| Compound | Space group | Theory | Remark | Result |
|---|---|---|---|---|
| KCsSmNbO5 | Ibca | ML-r2SCAN meta-GGA | 4f levels left out | first-order pressure coefficient of the electronic gap 12 meV/GPa |
| Ba2PbUO6 | R-3 | ML-HSE06 hybrid DFT | - | α_el 23 Å³ per formula unit |
| Th3Zr3Sc4N12 | Iba2 | ML-r2SCAN meta-GGA | - | cohesive energy E_c 6.8 eV/atom |
| MgAg4Au | C2/m | ML-r2SCAN meta-GGA | - | elastic anisotropy (universal index) 2.1 |